Estimates, from a fitted model

ML-estimated fusion temperature [K]
Ho26Cu8O9 = 1563
La5MgSn3 = 1636
sulfur tetrachloride = 254
K₃CdBr₅ = 803
YSc₃Tl₃SF₁₉ = 880
NbAl = 2114
Hg₂S₃O₃F₈ = 400
Ni5Ge2 = 1274
Tl₃AsO₃ = 678
Pnma TbYO₃ = 2466
K₂InCl₅ = 770
MnCo = 1772
iron(III) iodide = 619
Er4CdNi7Pd2 = 1480
Br₁₄Cs₆Gd₂Zn = 928
Cs₃Sb₁.₄₂Bi₀.₅₈Br₉ = 938
CeZr = 1307
I-4m2 Ga2AgAsSe2 = 1188
Gd₆Te₂Al = 1646
F2 = 78.0
NiMn₆O₁₃ = 1563
VP2Se6 = 847
SnY₂ = 2171
Rb₃TbI₆ = 933